## amorphous Ga39Sn35Zn26 oxide
ML-r²SCAN results
remark: a learned potential made the glass
low-frequency dielectric constant: 13.5